These calculated values have been blurred a little, so none is exact.

If you need the conduction band offset E<sub>c</sub>(CdAs<sub>2</sub>O<sub>6</sub>) − E<sub>c</sub>(Ba<sub>2</sub>ZrS<sub>4</sub>) for trigonal CdAs<sub>2</sub>O<sub>6</sub>(10-12)/K2NiF4-type Ba<sub>2</sub>ZrS<sub>4</sub>(001), approximate r2SCAN+rVV10 with HSE06 band edges gives about 1.82 eV.
For cubic BeSe(110)/post-perovskite CaPtO<sub>3</sub>(110), we find the approximate r2SCAN+rVV10 with HSE06 band edges conduction band offset E<sub>c</sub>(BeSe) − E<sub>c</sub>(CaPtO<sub>3</sub>) to be about -0.20 eV.
For cubic Rb<sub>2</sub>Te(110)/cubic Y<sub>3</sub>Al<sub>5</sub>O<sub>12</sub>(110), the conduction band offset E<sub>c</sub>(Rb<sub>2</sub>Te) − E<sub>c</sub>(Y<sub>3</sub>Al<sub>5</sub>O<sub>12</sub>) expected from approximate r2SCAN+rVV10 with HSE06 band edges is -1.15 eV.
Turning to trigonal ZrSe<sub>2</sub>(0001)/rutile-type CoF<sub>2</sub>(100), the approximate r2SCAN+rVV10 with HSE06 band edges conduction band offset E<sub>c</sub>(ZrSe<sub>2</sub>) − E<sub>c</sub>(CoF<sub>2</sub>) amounts to about -2.1 eV.
Entry for hexagonal GaN(10-10)/B1 CdO(100): approximate r2SCAN+rVV10 with HSE06 band edges conduction band offset E<sub>c</sub>(GaN) − E<sub>c</sub>(CdO) = 3.56 eV.
Note that the approximate r2SCAN+rVV10 with HSE06 band edges conduction band offset E<sub>c</sub>(SiC) − E<sub>c</sub>(MgF<sub>2</sub>) for 4H SiC(10-10)/tetragonal MgF<sub>2</sub>(110) is about -0.94 eV.
The approximate r2SCAN+rVV10 with HSE06 band edges number for the conduction band offset E<sub>c</sub>(GaP) − E<sub>c</sub>(GaN) of F-43m GaP(100) on P63mc GaN(11-20) is about -0.5 eV.
Next is cubic Cs<sub>2</sub>TeCl<sub>6</sub>(100)/orthorhombic MgSiN<sub>2</sub>(010), where approximate r2SCAN+rVV10 with HSE06 band edges puts the conduction band offset E<sub>c</sub>(Cs<sub>2</sub>TeCl<sub>6</sub>) − E<sub>c</sub>(MgSiN<sub>2</sub>) at about -2.6 eV.
Result for monoclinic Y<sub>2</sub>Si<sub>2</sub>O<sub>7</sub>(010)/cubic ZrO<sub>2</sub>(111), approximate r2SCAN+rVV10 with HSE06 band edges level, conduction band offset E<sub>c</sub>(Y<sub>2</sub>Si<sub>2</sub>O<sub>7</sub>) − E<sub>c</sub>(ZrO<sub>2</sub>): 1.88 eV.
Note on tetragonal RbN<sub>3</sub>(101)/zircon-type ZrSiO<sub>4</sub>(110): conduction band offset E<sub>c</sub>(RbN<sub>3</sub>) − E<sub>c</sub>(ZrSiO<sub>4</sub>) with approximate r2SCAN+rVV10 with HSE06 band edges is 0.58 eV.
For the conduction band offset E<sub>c</sub>(C) − E<sub>c</sub>(TiO<sub>2</sub>) for cubic C(100)/TiO<sub>2</sub>(112) [I4<sub>1</sub>/amd], the approximate r2SCAN+rVV10 with HSE06 band edges value is about 3.77 eV.
Estimated conduction band offset E<sub>c</sub>(AlGa<sub>3</sub>N<sub>4</sub>) − E<sub>c</sub>(ZnO) for monoclinic AlGa<sub>3</sub>N<sub>4</sub>(010) [wurtzite (11-20)]/hexagonal ZnO(11-20) (approximate r2SCAN+rVV10 with HSE06 band edges): 1.38 eV.
Within the approximate r2SCAN+rVV10 with HSE06 band edges approximation, the conduction band offset E<sub>c</sub>(AlGaAs<sub>2</sub>) − E<sub>c</sub>(DyNiSb) for tetragonal AlGaAs<sub>2</sub>(112) [zincblende (110)]/half-Heusler DyNiSb(110) (remark: 4f levels left out) takes the value 1.4 eV.
The value we adopt for the approximate r2SCAN+rVV10 with HSE06 band edges conduction band offset E<sub>c</sub>(CaP) − E<sub>c</sub>(HfPdSn) of hexagonal CaP(10-10)/cubic HfPdSn(110) is 0.00 eV.
Our approximate r2SCAN+rVV10 with HSE06 band edges estimate of the conduction band offset E<sub>c</sub>(CuScO<sub>2</sub>) − E<sub>c</sub>(FeSe<sub>2</sub>) for P63/mmc CuScO2(11-22) on Pnnm FeSe2(101) is 1.41 eV.
